Estimates, from a fitted model

Columns: ML-estimated elastic constant C11 [GPa]; ML-estimated Debye temperature [K]; ML-estimated melting point [kelvin]
EuTi0.97Nb0.03O3 320 535 2210
minrecordite (CaZnC2O6) 210 516 1256
RbNaWO4 57 239 1058
CuClF (P4/nmm, #129) 62 245 719
Te0.85Se0.15 32 151 674
ZrNi12 270 430 1641
B2GeNi5 300 425 1417
V9Co3Sn 290 443 1665
Nb2CuPb3O9 170 308 1454
Mg0.98Cu0.02O2H2 160 575 1017
LaCrRh4 (P6/mmm, #191) 220 281 1734
MoC 618 756 2913
CaIF 66 207 1148
CeC 150 286 2133
V0.94Ti0.06 220 384 1925
CoCu 210 386 1378
LiScF4 130 493 1102
CoH3 210 644 726
Pt0.39P0.61 280 363 1428
V0.9Nb0.1 240 357 2037
FeNO4 (P3121, #152) 76 334 696
Mn0.75Co0.25 180 451 1501
K4MnI6 (R-3c, #167) 24 130 750
Ga1.25CoB0.75O4 280 587 1668
Mn1.12Mo1.88 340 407 1963
MnP2 320 709 1405
BGaP2 210 599 1725
Ba3Ti3Cu2W2O17 210 383 1689
Mg0.95Zn0.05O 300 896 2646
F 6.3 157 78.0
CeK2Ga20 90 274 749
KCsCl2 38 176 924